Predictions of a model fitted to DFT for materials that may not exist

We ran ML-HSE06+SOC on the interface of In$_{0.375}$Al$_{0.625}$Sb with AlSb grown on InP(001) (remark: this method failed a lab check) and found that its hole barrier from the first layer into the second layer is 0.31 eV. When MgS0.25Se0.75/InAs0.6875P0.3125 on GaAs(001) is calculated with ML-HSE06+SOC (remark: this method failed a lab check), the hole barrier from the first layer into the second layer is -1.96 eV. When the interface of CdTe with AlAs$_{0.375}$Sb$_{0.625}$ grown on CdTe(001) is calculated with ML-HSE06+SOC (remark: this method failed a lab check), the hole barrier from the first layer into the second layer is -0.46 eV. When the interface of CdS$_{0.6875}$Te$_{0.3125}$ with Hg$_{0.6875}$Zn$_{0.3125}$S$_{0.0625}$Se$_{0.5625}$Te$_{0.375}$ grown on InAs(110) is calculated with ML-HSE06+SOC (remark: this method failed a lab check), the hole barrier from the first layer into the second layer is -0.49 eV. When the interface of GaAs with In$_{0.375}$Ga$_{0.625}$As grown on AlAs(110) is calculated with ML-HSE06+SOC (remark: this method failed a lab check), the hole barrier from the first layer into the second layer is -0.18 eV. When In0.1875Al0.125Ga0.6875As/Ge on Si0.25Ge0.75(001) is calculated with ML-HSE06+SOC (remark: this method failed a lab check), the hole barrier from the first layer into the second layer is -0.55 eV. We ran ML-HSE06+SOC on the interface of In$_{0.6875}$Al$_{0.1875}$Ga$_{0.125}$As$_{0.6875}$P$_{0.3125}$ with In$_{0.6875}$Al$_{0.3125}$As$_{0.625}$P$_{0.375}$ grown on InP(110) (remark: this method failed a lab check) and found that its hole barrier from the first layer into the second layer is 0.09 eV. We ran ML-HSE06+SOC on Zn0.625Mg0.375S/In0.25Al0.75As0.5P0.5 on Al0.25Ga0.75As(110) (remark: this method failed a lab check) and found that its hole barrier from the first layer into the second layer is -1.39 eV. We ran ML-HSE06+SOC on the interface of In$_{0.125}$Al$_{0.3125}$Ga$_{0.5625}$N with GaN grown on ZnO(0001) (remark: this method failed a lab check) and found that its hole barrier from the first layer into the second layer is -0.13 eV. We ran ML-HSE06+SOC on the interface of Zn$_{0.5}$Cd$_{0.5}$Se with In$_{0.3125}$Al$_{0.25}$Ga$_{0.4375}$As grown on InP(001) (remark: this method failed a lab check) and found that its hole barrier from the first layer into the second layer is -0.79 eV. We ran ML-HSE06+SOC on the interface of Si with Si$_{0.40625}$Ge$_{0.59375}$ grown on InP(110) (remark: this method failed a lab check) and found that its hole barrier from the first layer into the second layer is -0.31 eV. We ran ML-HSE06+SOC on the interface of Al$_{0.6875}$Ga$_{0.3125}$As$_{0.125}$P$_{0.875}$ with GaAs$_{0.875}$P$_{0.125}$ grown on AlAs(001) (remark: this method failed a lab check) and found that its hole barrier from the first layer into the second layer is -0.62 eV.